Output of a DFT surrogate for known or invented materials.

Calculations on RbNa2PS4 (space group P-1) with ML-r2SCAN and r2SCAN+rVV10 yield an ε(0) of 7.2.

Calculations on the SrMg2Sb2 (0001)/rhombohedral Al2O3 (01-12) heterojunction with ML-r2SCAN+rVV10 with HSE06 band edges yield a VBM of SrMg2Sb2 relative to Al2O3 of 4.45 eV.